Rough figures, taken from calculations and perturbed at random

wurtzite AlN, Mg substituting for Al with a single Ca atom replacing Al as its nearest neighbour by approximate HSE06 => complex binding energy, Ca_Al(0) + Mg_Al(0) → Ca_Al–Mg_Al(0) 0.53 eV
wurtzite GaN (P63mc), beryllium in place of one gallium atom paired with manganese at a gallium site by approximate HSE06 => transition level above valence band (0/-1) 1.13 eV